Rough figures, taken from calculations and perturbed at random.

Approximate r²SCAN puts the metastable triple acceptor level (2-/3-) above Ev for a defect pair of a Si vacancy and a Sn dopant on a Si site (V_Si–Sn_Si) in quartz (SiO2) (P3221) (remark: Sn_Si–v_Si(-2) can rearrange into a lower defect; Sn_Si–v_Si(-2) may not be converged; Sn_Si–v_Si can rearrange into a lower defect) at 4.58 eV.
Based on approximate HSE06, the double acceptor level (-/2-) below Ec for a defect pair of a P dopant on a C site and a Cl dopant on a C site (P_C–Cl_C) in 4H-SiC (remark: at or just beyond a band edge in HSE06) is estimated at -0.1 eV.
The approximate r²SCAN (VASP, relaxed, spin orbit: False) ΔSBH for electrons for Sb replacing Si in the amorphous Ti0.50(Si,Ge)0.50 contact film on Si0.5Ge0.5 (site 6, 4 Ti and 2 Si neighbors, wide sample 10) is about -0.1 eV.
Going by approximate HSE06 (Ansatz, unrelaxed), the ΔSBH for electrons for As for Si in plane 4 (site 4, with 4 Si as neighbours) at a contact of amorphous Ti0.50Si0.50 on Si, sample 14 should be about -0.65 eV.
Q: What is the approximate r²SCAN energy of the highest-lying transition state in which the impurity atom moves for the In–vacancy pair moving on the Sc sublattice in cubic Sc2O3 (Ia-3, bixbyite, 3- charge state)? A: 2.19 eV.
Approximate r²SCAN+rVV10 puts the unrelaxed separation energy per unit area for the NiSi2(110)–1L-PbI2 interface at about 0.33 J/m^2.
